Estimates only: a machine-learned model predicted what each named method would give, and no value below is a calculation or measurement. Some random noise has been added.

The ML-estimated HSE binding energy E_b (neutral defects, isolated defects minus complex) for the complex formed by a Te substitutional on O and a Cr substitutional on Ge in tetragonal GeO2 is 0.67 eV.
Within ML-estimated HSE, the binding energy (positive if they attract) (between neutral defects) for C(N)-Mn(B) in c-BN comes to 1.8 eV.
Question: For a substitutional O impurity at the P site next to a substitutional C impurity at the P site (O_P–C_P) in zinc-blende GaP, what is the pair binding energy (positive means attraction) for neutral defects in ML-estimated HSE? Answer: 1.94 eV.
Estimated pairing energy for neutral defects (positive if bound) for the Y–Ag complex (Y_Sn–Ag_i) in cassiterite (SnO2) (ML-estimated HSE): 2.9 eV.
With the ML-estimated HSE functional, the binding energy (positive if they attract) (between neutral defects) for Cd on Sn's site next to Si on O's site in alpha-SnO (P4/nmm) works out to 1.2 eV.
